Machine-learning estimates, not calculations

| Crystal | Theory | Remark | Result |
|---|---|---|---|
| CoSb₃(110) (Im-3)/AgInTe₂(110) (I-42d) interface | ML-predicted r²SCAN+rVV10 | - | work of separation per unit area 1 J/m^2 |
| Ta₂Ni(211) (I4/mcm)/Rb₂Se(111) (Fm-3m) interface | ML-predicted r²SCAN+rVV10 | this method failed a lab check: work of separation | work of separation per unit area 0.8 J/m^2 |
| ZrSi₂(021) (Cmcm)/MnPd(110) (P4/mmm) interface | ML-predicted r²SCAN+rVV10 | - | work of separation per unit area 3.1 J/m^2 |
| PrHg(111) (Pm-3m)/Nb₄O₅(100) (P4₂/nmc) interface | ML-predicted r²SCAN+rVV10 | - | work of separation per unit area 2.8 J/m^2 |
| P4/mmm PdHg(101) on P21/c Co2Al9(001) | ML-predicted r²SCAN+rVV10 | - | work of separation per unit area 2.8 J/m^2 |
| Fd-3m Pd13Te3(111) on R-3m Sr3P2O8(0001) | ML-predicted r²SCAN+rVV10 | this method failed a lab check: work of separation | work of separation per unit area 0.9 J/m^2 |
| Ir₂Si(100) (Pnma)/Si(100) (Fd-3m) interface | ML-predicted r²SCAN+rVV10 | this method failed a lab check: work of separation | work of separation per unit area 4.3 J/m^2 |
| Im-3m Fe(100) on F-43m HfPdSn(100) | ML-predicted r²SCAN+rVV10 | this method failed a lab check: work of separation | work of separation per unit area 3.4 J/m^2 |
| SrS(100) (Fm-3m)/CsCl(110) (Pm-3m) interface | ML-predicted r²SCAN+rVV10 | - | work of separation per unit area 0.3 J/m^2 |
| In(101)/TiAl-ended Ti₃AlC(111) interface | ML-predicted r²SCAN+rVV10 | this method has passed no lab check, and failed one on pairs that react | interface separation energy 2.5 J/m^2 |
| TaB(111) (Cmcm)/TiN(100) (Fm-3m) interface | ML-predicted r²SCAN+rVV10 | - | work of separation per unit area 2.2 J/m^2 |
| NiB(111) (Cmcm)/CuGaS₂(101) (I-42d) interface | ML-predicted r²SCAN+rVV10 | this method failed a lab check: work of separation | work of separation per unit area 1 J/m^2 |
| R-3m RbHoSe2(10-14) on Pnna BiNbO4(010) | ML-predicted r²SCAN+rVV10 | - | work of separation per unit area 0.5 J/m^2 |
| TiAl₃(112) (I4/mmm)/YCu₅(10-10) (P6/mmm) interface | ML-predicted r²SCAN+rVV10 | - | work of separation per unit area 2.7 J/m^2 |
| Fm-3m ScB12(111) on Pm-3m YMg(100) | ML-predicted r²SCAN+rVV10 | - | work of separation per unit area 4.5 J/m^2 |
| Cr₃C₂(001) (Pnma)/FeNi₃(110) (Pm-3m) interface | ML-predicted r²SCAN+rVV10 | - | work of separation per unit area 5 J/m^2 |
| Co(0001)/ThO₂(110) interface | ML-predicted r²SCAN+rVV10 | this method failed a lab check: a work of adhesion's change between two substrates | interface separation energy 1.1 J/m^2 |
| Gd₂BiO₂(101) (I4/mmm)/CsN₃(110) (I4/mcm) interface | ML-predicted r²SCAN+rVV10 | this method failed a lab check: work of separation | work of separation per unit area 0.4 J/m^2 |
| Ca(100) (Fm-3m)/AgLaOS(001) (P4/nmm) interface | ML-predicted r²SCAN+rVV10 | this method failed a lab check: work of separation | work of separation per unit area 2.8 J/m^2 |
| VH₂(110) (Fm-3m)/Ni₂In₃(10-10) (P-3m1) interface | ML-predicted r²SCAN+rVV10 | - | work of separation per unit area 2.5 J/m^2 |
| BaPd(010) (Cmcm)/SiB₃(100) (Imma) interface | ML-predicted r²SCAN+rVV10 | this method failed a lab check: work of separation | work of separation per unit area 2.2 J/m^2 |
| TaS₂(0001) (P6₃/mmc)/Rb₂TeCl₆(111) (Fm-3m) interface | ML-predicted r²SCAN+rVV10 | this method failed a lab check: work of separation | work of separation per unit area 0.2 J/m^2 |
| SrNbO₃(010) (Pnma)/Nb(111) (Im-3m) interface | ML-predicted r²SCAN+rVV10 | - | work of separation per unit area 3.2 J/m^2 |
| P42/mnm CoGa3(001) on Fm-3m BaS(100) | ML-predicted r²SCAN+rVV10 | this method failed a lab check: work of separation | work of separation per unit area 1.2 J/m^2 |